However they are worded, all statements below give machine-learned estimates of the named method's results, not calculations or measurements. Some random noise has been added.

The estimated HSE06 number for the total binding energy of the dopant-decorated vacancy In3SV in silicon (remark: all defects neutral) is 7.77 eV.
The short answer is that the estimated HSE06 binding energy (drop in energy from two distant neutral defects to one neutral pair) for the nearest-neighbour pair of substitutional Sr on the Ge site and the Li-on-Ge substitution in germanium is 2.57 eV.
Method: estimated r2SCAN; property: segregation energy (final minus initial energy as the dopant leaves the semiconductor interior for the best interface site); structure: NiSi2 on Si(110) with Se occupying one Si site at the interface (remark: an idealized interface); value: about -1.5 eV.
Our estimated HSE06 estimate of the pair binding energy (neutral charge states, negative if unbound) for the 1NN complex of the W_i defect with a substitutional Te atom in Ge (Fd-3m) is 1.22 eV.
According to estimated HSE06, the interstitial-to-cluster binding energy for a single Al interstitial bound to a dopant-vacancy complex of composition Se4V in silicon (remark: all defects neutral) equals 0.4 eV.
The pair binding strength (energy by which the neutral pair lies below its separate neutral constituents) that estimated HSE06 assigns to a single Cu atom replacing Ge next to Be at a site normally held by Si in SiGe, ordered as zinc blende (the real alloy is random) is 0.3 eV.
We report the estimated r2SCAN segregation energy per dopant atom for the Ni_i defect in the interfacial region of NbB2/Si(110) (remark: an idealized interface) as -1.78 eV.
For B on the Si sublattice at the interface of amorphous Ti0.8B0.2O1.63N0.18 on SiGe(001) (remark: an idealized interface; a learned potential made the glass), the best-site segregation energy (interface minus semiconductor interior) at the estimated r2SCAN level of theory is 0.1 eV.
Estimated HSE06 puts the pair binding energy (neutral charge states, negative if unbound) for the H interstitial and substitutional Ca side by side in germanium at 2.30 eV.
What does estimated HSE06 give for the pair binding energy (neutral charge states, negative if unbound) of the nearest-neighbour configuration of one Mn atom in place of a host Ge atom and interstitial O in Ge (Fd-3m)? 1.11 eV.
The estimated HSE06 binding energy (energy released when two neutral defects form a neutral pair) for the first-neighbour pair formed by C occupying one Hf site and a single Cu interstitial in polar orthorhombic HfO2 is 2.4 eV.
